Crystal, Symmetry, Method, Elastic modulus c13 [GPa]
Ga₇Te₁₀, R32, ML-r2SCAN+rVV10, 12